Task: estimate the ML-hybrid DFT (HSE06) result for Rb$_2$AsP$_2$ (space group Fmmm).
Answer: estimated smallest direct gap 1.3 eV

Task: estimate the ML-GW (G0W0 from r²SCAN) result for Cu$_2$SiO$_3$(CrO$_4$) (space group Cm).
Answer: estimated smallest direct gap 2.6 eV

Task: estimate the ML-DFT (r2SCAN) result for LaTmAl2S6 (space group Pmc21) (remark: 4f levels left out).
Answer: estimated smallest direct gap 2.4 eV

Q: What does ML-DFT-PBEsol give for C$_7$H$_3$N$_2$O$_6$Rb (space group C2/c)?
A: The estimated smallest direct gap is 1.9 eV.

Task: estimate the ML-hybrid DFT (HSE06) result for Cd$_2$TiGaSe$_2$S$_2$ (space group Cm).
Answer: estimated smallest direct gap 1.4 eV

Q: What does ML-hybrid DFT (HSE06) give for Ba$_2$SrCa$_6$Mo$_3$N$_{12}$ (space group Pbca)?
A: The estimated smallest direct gap is 3.4 eV.

Task: estimate the ML-r²SCAN+rVV10 result for CeSi$_2$Pt$_3$Br$_{18}$ (space group C2).
Answer: estimated smallest direct gap 0.7 eV

Q: What does ML-HSEsol give for CuGa$_3$As$_2$Ba$_2$ (space group C2/m)?
A: The estimated smallest direct gap is 0.5 eV.

Task: estimate the ML-r²SCAN+U+rVV10 result for Li$_2$InCrCl$_6$ (space group Fm$\bar{3}$m).
Answer: estimated smallest direct gap 1.4 eV

Q: What does ML-hybrid DFT (HSE06) give for NaIrTeO$_6$ (space group P$\bar{3}$1c)?
A: The estimated smallest direct gap is 1.3 eV.

Q: What does ML-hybrid DFT (HSE06) give for Ba$_3$Sr$_3$Sb$_4$Ga$_2$ (space group P$\bar{6}$2m)?
A: The estimated smallest direct gap is 0.6 eV.

Q: What does ML-hybrid DFT (HSE06) give for Li$_3$Al$_7$O$_{12}$ (space group Pnn2)?
A: The estimated smallest direct gap is 6.3 eV.

Q: What does ML-r²SCAN+U give for MnSnVO6 (space group P2/c)?
A: The estimated smallest direct gap is 0.7 eV.

Task: estimate the ML-r²SCAN+U+rVV10 result for AuPaBr$_6$ (space group P$\bar{1}$).
Answer: estimated smallest direct gap 1.8 eV

Q: What does ML-DFT (r2SCAN) give for NaCuNb2S4 (space group P21/m)?
A: The estimated smallest direct gap is 0.8 eV.

Task: estimate the ML-HSEsol result for C$_7$H$_8$ClNOZn (space group P2$_1$2$_1$2$_1$).
Answer: estimated smallest direct gap 4.7 eV

Task: estimate the ML-hybrid DFT (HSE06) result for La4MnSi5O18 (space group Pm).
Answer: estimated smallest direct gap 3.0 eV

Q: What does ML-r²SCAN+rVV10 give for ScInCdBr$_6$ (space group P312)?
A: The estimated smallest direct gap is 2.3 eV.

Q: What does ML-DFT-PBEsol give for KCuO$_2$ (space group C2/m)?
A: The estimated smallest direct gap is 1.1 eV.

Q: What does ML-hybrid DFT (HSE06) give for LaBiOTe$_2$ (space group P4/nmm)?
A: The estimated smallest direct gap is 0.8 eV.

Task: estimate the ML-hybrid DFT (HSE06) result for BaCaCl4F16 (space group I-4).
Answer: estimated smallest direct gap 5.3 eV

Task: estimate the ML-r²SCANh result for CsNbO$_3$ (space group Cmc2$_1$).
Answer: estimated smallest direct gap 4.5 eV

Q: What does ML-hybrid DFT (HSE06) give for YTaO$_4$ (space group P4/mmm)?
A: The estimated smallest direct gap is 4.7 eV.

Q: What does ML-hybrid DFT (HSE06) give for RaY2F8 (space group P4/mmm)?
A: The estimated smallest direct gap is 8.8 eV.

Q: What does ML-DFT (r2SCAN) give for Nb$_2$Ag$_2$PdF$_{17}$ (space group C2/c)?
A: The estimated smallest direct gap is 0.5 eV.

Q: What does ML-r²SCAN+U give for Mn$_2$Ga$_3$AlO$_8$ (space group R$\bar{3}$m)?
A: The estimated smallest direct gap is 2.5 eV.

Task: estimate the ML-hybrid DFT (HSE06) result for K$_3$Ra$_2$PuO$_6$ (space group C2/m).
Answer: estimated smallest direct gap 3.3 eV

Q: What does ML-GW (G0W0 from r²SCAN) give for TiAuIn (space group F$\bar{4}$3m)?
A: The estimated smallest direct gap is 0.8 eV.

Q: What does ML-DFT (r2SCAN) give for iodosodalite (Na$_4$Al$_3$Si$_3$O$_{12}$I)?
A: The estimated smallest direct gap is 4.7 eV.

Task: estimate the ML-r²SCAN+U result for LiCr(TaO$_4$)F (space group P$\bar{1}$).
Answer: estimated smallest direct gap 3.1 eV

Q: What does ML-hybrid DFT (HSE06) give for Rb$_2$Ga$_2$O(VO$_4$)$_2$ (space group P$\bar{1}$)?
A: The estimated smallest direct gap is 5.1 eV.

Q: What does ML-DFT (r2SCAN) give for Ga3LaO6 (space group C2/c)?
A: The estimated smallest direct gap is 3.7 eV.